1. PbPdO in P4/mmm: ML-r2SCAN meta-GGA bulk modulus B 80 GPa